Machine-learning estimates, not calculations

4H-SiC, single F interstitial immediately neighbouring a single C vacancy | estimated HSE06 (remark: shallow levels aren't counted) | thermodynamic charge transition level (+3/+2) from the valence band: 0.43 eV
monoclinic HfO2 in P21/c, interstitial K atom immediately neighbouring substitutional N on the O site | ML-HSE06 (remark: shallow levels aren't counted) | +6/+5 level below the conduction band minimum: 5.26 eV